Output of a DFT surrogate for materials that may not exist (not simulated directly)

[ML-r²SCAN] intermetallic Ag₁₃Al₃ (Amm2, No. 38): bulk elastic modulus = 107 GPa
[ML-HSE06] Ca₂Ag₂TeSF₂ (Cmc2₁, No. 36): predicted VBM–CBM gap = 2.09 eV
[ML-r²SCAN] silicon magnesium oxynitride glass (Mg/(Si+Mg) = 0.16, N/(N+O) = 0.23) (remark: a learned potential made the glass): static k value = 5.87
[ML-r²SCAN] CaW electrode on amorphous HfO₂ (remark: a learned potential made the glass): rigid work of separation = 2.76 J/m^2
[ML-r2SCAN with hybrid band edges] film of amorphous Mg₀.₆Hf₀.₄O₁.₄ on 4H-SiC (remark: a learned potential made the glass; this method failed a lab check): conduction-edge offset (insulator minus the semiconductor) = 0.53 eV
[ML-r²SCAN] manganese iron silicide (Mn₂Fe₃Si₁₀) (Cmmm, No. 65): bulk resistivity at room temperature = 67 μΩ cm
[ML-r2SCAN+rVV10] rhombohedral Ga₂O₃(0001) grown on ZnP₂(001) (remark: this method failed a lab check): W_sep = 1.09 J/m^2
[ML-DD-RSH-CAM] beryllium zinc selenide (BeZnSe₂) (I4̄2d, No. 122), Se_Zn (remark: further charges may be stable): transition level ε(+/0) measured from the VBM = 0.95 eV
[ML-r2SCAN+rVV10 with HSE06 band edges] VIr₃(100)/CaNb₂O₆(010) Schottky contact (remark: this method failed a lab check): electron Schottky barrier = 1.32 eV
[ML-r²SCAN] aluminum barium oxynitride glass (Ba/(Al+Ba) = 0.2, N/(N+O) = 0.32) (remark: a learned potential made the glass): static k value = 10.7
[ML-r²SCAN] cerium thorium hafnium oxide (CeTh₆HfO₁₆) (R3̄m, No. 166): ε∞ (r2SCAN) = 4.95
[ML-HSE06] silver aluminum telluride (AgAlTe₂) (I4̄2d, No. 122), Alᵢ (remark: further charges may be stable): transition level ε(+/0) measured from the VBM = 1.78 eV
[ML-r²SCAN] Ir (Fm3̄m, No. 225), dilute solid solution of zinc: impurity solution energy relative to its pure element = -0.20 eV
[ML-r²SCAN] O3Ni2 (R-3): predicted VBM–CBM gap = 0.08 eV
[ML-HSE06] intermetallic SrAu₃ (P6̄m2, No. 187): predicted VBM–CBM gap = 0.00 eV
[ML-LDA] intermetallic Y₂PdAl₈ (P4/mmm, No. 123), V_Y⁰, Y-rich: E_form = 2.88 eV
[ML-HSE06 + spin-orbit coupling] Hg₀.₀₆₂₅Zn₀.₉₃₇₅S₀.₃₇₅Te₀.₆₂₅/In₀.₈₇₅Ga₀.₁₂₅As₀.₈₇₅P₀.₁₂₅ interface, strained to InP (001) (remark: this method failed a lab check): hole barrier from the first layer into the second layer = -0.27 eV
[ML-r²SCAN] glassy Zr₀.₅₄Fe₀.₂₆B₀.₂ (remark: a learned potential made the glass): ΔEf = -0.08 eV atom⁻¹
[ML-r²SCAN] Bi(IO3)3 (P21/c): hole mass = 4.3 mₑ
[ML-r2SCAN+rVV10] Ga₀.₄₂S₀.₅₈ glass (remark: a learned potential made the glass): volumetric mass density = 3.58 g/cm^3
[ML-r2SCAN+rVV10] C₁₂H₈HgF₂N₂ (C2/c, No. 15): hole mass = 4.1 mₑ
[ML-r²SCAN] Nb₃Sb₂C (P4₁32, No. 213), V_Sb⁰, Sb-rich: E_form = 1.56 eV
[ML-r²SCAN] (Gd,Ce)Ox-inserted amorphous SiO₂/HfO₂ (inserted cations: 75% Gd, 25% Ce) (remark: a learned potential made the glass; this method failed a lab check; the HfO2 is largely crystalline): gate threshold voltage shift = -0.478 V
[ML-r²SCAN] hafnium scandium nitride (Hf₂ScN) (Immm, No. 71), (103) slab: surface energy σ = 1.73 J/m^2
[ML-r²SCAN] intermetallic Y₄CuAl₃ (P4/mmm, No. 123): bulk elastic modulus = 68 GPa
[ML-r2SCAN+rVV10] Zn₇Cd₁₄Si₉Hg₇Se₃₀ (P1̄, No. 2): predicted VBM–CBM gap = 0.69 eV
[ML-r²SCAN] copper magnesium vanadium oxide (Cu₂MgV₂O₈) (C2/m, No. 12): conduction-band effective mass = 11.5 mₑ
[ML-r2SCAN+rVV10] Pm-3m NbRh3(100) on Fd-3m MgIn2S4(100) (remark: this method failed a lab check): W_sep = 2.79 J/m^2
[ML-r²SCAN] CuSb12As3Rh16 (C2/m): predicted VBM–CBM gap = 0.00 eV
[ML-r²SCAN] ScIn₂Co₃CuNi₂P₆ (P4̄2m, No. 111): bulk elastic modulus = 141 GPa
[ML-r2SCAN+rVV10 with HSE06 band edges] RuO₂(100)/ZnSnF₆(011̄2) Schottky contact (remark: this method failed a lab check): electron Schottky barrier = 1.75 eV
[ML-r2SCAN+rVV10] cesium potassium cadmium iodide (CsKCdI₄) (P2₁/m, No. 11): formation enthalpy = -1.31 eV atom⁻¹